Learned estimates of DFT results for materials that may not exist (not calculations).

We ran ML-r2SCAN with HSE06 band edges on the point defect Te_Se in Cu2SiSeS2 (Imm2, no. 44) (in the growth limit that most favours this defect) (remark: further charges may be stable) and found that its formation energy with the Fermi level at midgap is 0.2 eV.
When the point defect N_O in strontium zinc palladium oxide (Sr2ZnPdO5) (Cmc21, no. 36) is calculated with ML-HSE06 hybrid DFT (remark: further charges may be stable), the ε(1−/0) − Ev is 1.7 eV.
When Hf2Fe7 (Fmmm) is calculated with ML-r2SCAN meta-GGA (remark: without LO-TO splitting), the highest Γ-point phonon frequency is 366 cm⁻¹.
We ran ML-r2SCAN with HSE06 band edges on Pt on Ge's site in Ge7Si9 (Pm) (in the growth that favours it most) (remark: further charges may be stable) and found that its formation energy with the Fermi level at midgap is 2.3 eV.
We ran ML-HSE06 hybrid DFT on EuGe6S8 (R-3, no. 148) and found that its estimated E_gap is 0.0 eV.
We ran ML-r2SCAN meta-GGA on Y3SbO6 (R-3, no. 148) and found that its low-frequency dielectric constant is 21.
When the point defect Si_Ga in CdGaSbTe (R3m, no. 160) is calculated with ML-DD-RSH-CAM (remark: further charges may be stable), the ε(1−/0) − Ev is 1.2 eV.
When lithium iron titanium oxide (Li5Fe5Ti7O24) (P1, no. 1) is calculated with ML-r2SCAN+U, the bulk modulus K is 144 GPa.
We ran ML-r2SCAN meta-GGA on Sc4Ta3BiTe2P2 (P-3m1, no. 164) and found that its enthalpy of formation is -1.0 eV/atom.
When the point defect Va_Li (q = 0) in BaNaLiSnS4 (P-1, no. 2) (Li-rich conditions) is calculated with ML-r2SCAN+rVV10, the E_f is 3.7 eV.
We ran ML-r2SCAN with HSE06's shift on a-Se39Te34Nb18C9 (remark: a learned potential made the glass; this method failed a lab check) and found that its estimated Tauc band gap is 1.1 eV.
We ran ML-r2SCAN+rVV10 on SnNb2AsO7F (Pc) and found that its conduction-band effective mass is 1.7 m_e.
When the Nb-Mn-Co-Ga compound NbMnCoGa (I-4m2, no. 119) is calculated with ML-r2SCAN meta-GGA, the enthalpy of formation is -0.2 eV/atom.
When the (100) surface of Zn2SiO4 (Pnma) is calculated with ML-r2SCAN meta-GGA, the E_surf is 0.9 J/m^2.
When amorphous Si57Al29Y14 oxynitride with 37% N is calculated with ML-HSE06 hybrid DFT (remark: a learned potential made the glass), the estimated bandgap with tail states is 4.4 eV.
We ran ML-r2SCAN meta-GGA on a-Al0.85Zn0.15O1.11N0.21 (remark: a learned potential made the glass) and found that its static relative permittivity εr is 9.